Properties predicted by machine learning

We ran ML-r²SCAN on MgGa$_2$TiO$_6$ in R3 and found that its isochoric specific heat at 298 K is 0.602 J/(g K).
We ran ML-r²SCAN on PdSbO in P2$_1$3 and found that its isochoric specific heat at 298 K is 0.277 J/(g K).
We ran ML-r²SCAN on Ba$_2$TlAuO$_4$ in P4/mmm and found that its isochoric specific heat at 298 K is 0.237 J/(g K).
When ZrNb$_3$Al$_3$CuO$_{16}$ in P$\bar{1}$ is calculated with ML-r²SCAN+U, the isochoric specific heat at 298 K is 0.561 J/(g K).
When CuGeAsSe in R3m is calculated with ML-r²SCAN, the isochoric specific heat at 298 K is 0.324 J/(g K).
We ran ML-r²SCAN on Ni7Pt6Be2 in Pmm2 and found that its isochoric specific heat at 298 K is 0.213 J/(g K).
We ran ML-r²SCAN+rVV10 on Na$_4$CdP$_2$ in R$\bar{3}$m and found that its isochoric specific heat at 298 K is 0.609 J/(g K).
We ran ML-r²SCAN+rVV10 on Rb$_3$Ag$_3$N$_2$ in R$\bar{3}$m and found that its isochoric specific heat at 298 K is 0.298 J/(g K).